However they are worded, all statements below give machine-learned estimates of the named method's results, not calculations or measurements. Some random noise has been added.

The predicted interfacial work of separation (both surfaces relaxed, impurity retained by the one that binds it more strongly) for an overlayer of CuAu(101) on B-ended NbB2(0001) (aluminium diboride structure) with Mn at 3/4 monolayer coverage at the buried interface (remark: not checked against measurements), using surrogate r2SCAN, is 2.76 J/m2.
Note that the surrogate r2SCAN relaxed adhesion energy (work per area to split the interface, minimized over which surface keeps the impurity) for X2 oxyorthosilicate-type Y2SiO5(-111) covered first with an amount of B equivalent to 0.46 ML and then with Ni(001) (remark: not checked against measurements) is about 1.5 J/m².
Question: For Cd(0001) on B-ended aluminium diboride-type AlB2(0001) with 7.4 atoms/nm² of P between them (remark: this method has passed no lab check, and failed one on pairs that react), what is the film-substrate work of separation (including relaxation, with the impurity remaining on the surface where it is more stable) in surrogate r2SCAN+rVV10? Answer: 0.5 J/m².
Based on surrogate r2SCAN, the film-substrate work of separation (including relaxation, with the impurity remaining on the surface where it is more stable) for the Ni(111)/KTaO3(110) (cubic perovskite structure) boundary decorated with 12.3 O atoms per square nanometre (remark: not checked against measurements) is estimated at 0.5 J/m2.
In surrogate r2SCAN+rVV10, the relaxed work of separation associated with the Cd(0001)/B-ended aluminium diboride-type AlB2(0001) junction incorporating 0.43 ML of Al (remark: this method has passed no lab check, and failed one on pairs that react) is about 1.5 J/m².
For the In(101)/TiSi(001) (FeB structure) boundary decorated with Cl at a dose of 5.9e14 cm^-2 (remark: not checked against measurements), the relaxed work of separation expected from surrogate r2SCAN is 0.3 J/m².
We report the surrogate r2SCAN film-substrate work of separation (including relaxation, with the impurity remaining on the surface where it is more stable) for Cr(110)/Y2SiO5(001) (X2 oxyorthosilicate structure) with F at an areal density of 9.7 nm^-2 between film and substrate (remark: not checked against measurements) as about 0.97 J/m².
Turning to the interface between Au(111) and bixbyite-type Sc2O3(110) containing 11.0 atoms of B per square nanometre (remark: not checked against measurements), the surrogate r2SCAN film-substrate work of separation (including relaxation, with the impurity remaining on the surface where it is more stable) amounts to 1.60 J/m2.
What does surrogate r2SCAN give for the film-substrate work of separation (including relaxation, with the impurity remaining on the surface where it is more stable) of Ir(111) on rhenium diboride-type ReB2(10-10) with 9.3 atoms of H per square nanometre where the two meet (remark: not checked against measurements)? 2.09 J/m².
We report the surrogate r2SCAN relaxed work of adhesion for Rh(111) deposited over H at 7.2 atoms per nm² on rock salt-type MgO(110) (remark: not checked against measurements) as 1.12 J/m2.
Our surrogate r2SCAN estimate of the relaxed separation energy per unit area for TiSi2(111) (C49 structure) coated with Cu3Au(111), with a sheet density of 1.1e15 F atoms per cm² at the boundary (remark: not checked against measurements) is 0.38 J/m2.
The surrogate r2SCAN prediction for the relaxed adhesion energy (work per area to split the interface, minimized over which surface keeps the impurity) of RuAl(110) in contact with YF3(001) (β-YF3 structure) across an interface containing 0.29 ML of O (remark: not checked against measurements) is about 0.83 J/m².
Entry for Mo(110) bonded to baddeleyite-type HfO2(111) with 2.1e14 F atoms per square centimetre in between (remark: not checked against measurements): surrogate r2SCAN relaxed separation work (lower of the values for leaving the impurity on the film or on the substrate) = 1.07 J/m2.
Within surrogate r2SCAN, the relaxed work of separation (impurity left on the energetically preferred surface) for CuAl2-type Ta2B(101) covered first with Zr impurities at 9.2e14 cm⁻² and then with Ag(001) (remark: not checked against measurements) comes to 2.6 J/m².
Here the separation energy per unit area (after relaxation, impurity kept on the side that minimizes the energy) for the Nb(110)-on-Al2O3(11-20) (corundum structure) interface carrying 5.6e14 atoms/cm² of B (remark: this method failed a lab check: a work of adhesion's change between two substrates) is given by surrogate r2SCAN+rVV10 as 1.8 J/m2.
The table lists the surrogate r2SCAN+rVV10 work of separation (relaxed, with the impurity staying on whichever surface gives the lower energy) for the TiN(001)/TaN(001) (rock salt structure) interface after the addition of O at 13.0 atoms per nm² (remark: this method has passed no lab check, and failed one on pairs that react) as about 2.1 J/m2.
